Ir3Zn2Ti4Mg2 (space group R-3m, #166) | ML-r2SCAN | modulus of rigidity 54 GPa
fcc Cu, dilute limit of Pt doping | ML-r2SCAN | impurity solution energy relative to its pure element -0.59 eV